The numbers that follow are not calculations or measurements: all are machine-learned estimates of what the specified method would give. Some random noise has been added.

For one C atom in an interstitial position at the plane of contact between titanium digermanide and silicon(111) (remark: an idealized interface), the ML-r2SCAN segregation energy is -2.05 eV.
Question: For Mn on Ge's site next to S on Si's site in zinc-blende SiGe (F-43m, an ordered alloy), what is the association energy (positive if bound) for neutral pair from neutral constituents in ML-HSE06? Answer: about 2.4 eV.
With ML-HSE06, the association energy (energy released on pairing) for neutral pair from neutral constituents for Hf_Si–B_Ge in zinc blende Si0.5Ge0.5 (ordered alloy) is 0.9 eV.
Using ML-HSE06, we find that the pair binding energy for neutral pair from neutral constituents (positive = bound) for the Pd-Ru pair (Pd$_\text{i}$–Ru$_\text{i}$) in diamond-cubic germanium is about 1.2 eV.
If you need the binding energy Eb (neutral defects, isolated defects minus complex) for Sb on O's site next to interstitial Cl in alpha-quartz GeO2 (P3121), ML-HSE06 gives about 1.4 eV.
